Machine-learning estimates, not calculations

Re(0001) grown on SrCl2(111) by ML-predicted r2SCAN+rVV10 (remark: this method failed a lab check: work of separation) -> work of separation W_sep 0.62 J m⁻²
RbCaF3(100) grown on PbSe(100) by ML-predicted r2SCAN+rVV10 -> work of separation W_sep 0.55 J m⁻²
Pa(101) grown on RuAl2(101) by ML-predicted r2SCAN+rVV10 (remark: this method failed a lab check: work of separation) -> work of separation W_sep 3.57 J m⁻²
I4/mmm TiAl3(001) on Pbam Y4C5(010) by ML-predicted r2SCAN+rVV10 -> work of separation W_sep 3.43 J m⁻²